Estimates for ideal, clean interfaces

ML-estimated r2SCAN+rVV10 predicts that a Ti5Al2C3(0001)/TaC(100) stack has a work per unit area to separate the interface into two free surfaces of 3.8 J/m².
ML-estimated r2SCAN+rVV10 gives a CoSn(10-10)/HoTe(100) stack a work per unit area to separate the interface into two free surfaces of 1.8 J/m².
ML-estimated r2SCAN+rVV10 gives a Ni3P(110)/Sn(110) stack a work per unit area to separate the interface into two free surfaces of 2 J/m².
ML-estimated r2SCAN+rVV10 predicts that a TiRe(100)/Y4C5(100) stack has a work per unit area to separate the interface into two free surfaces of 2.7 J/m².
ML-estimated r2SCAN+rVV10 predicts that a Cd(10-10)/VRh3(100) stack has a work per unit area to separate the interface into two free surfaces of 3.3 J/m².
ML-estimated r2SCAN+rVV10 gives an Ag(111)/monoclinic BiVO4(11-1) stack (remark: this method failed a lab check: work of separation) a work per unit area to separate the interface into two free surfaces of 0.7 J/m².
ML-estimated r2SCAN+rVV10 predicts that a Rh(111)/TaSi2(0001) stack has a work per unit area to separate the interface into two free surfaces of 5.9 J/m².
ML-estimated r2SCAN+rVV10 gives the interface between Cd(0001) and CrB-type NbB(111) (remark: this method has passed no lab check, and failed one on pairs that react) a reversible work per unit area to separate the interface into two free surfaces of 2.1 J/m².